{"compound": "In0.5Al0.5As0.75Sb0.25/InAs1−xPx (x = 0.5625) heterostructure grown on ZnTe(001)", "method": "ML-HSE06+SOC", "remark": "this method failed a lab check", "valence band lineup (In0.5Al0.5As0.75Sb0.25 measured from InAs0.4375P0.5625) [eV]": 0.19}